Learned estimates of DFT results:

[ML-DFT (PBEsol)] cubic YbCa31 (Pm-3m): shear modulus = 8 GPa
[ML-DFT (r2SCAN)] Ag2Al2SeO3 (C2): shear modulus = 26 GPa